# A fitted model's guesses for materials that may not exist (not calculations)

Calculations on ZrZnPN [P3m1] with ML-r²SCAN and HSE06 yield a low-frequency dielectric constant of 36.5.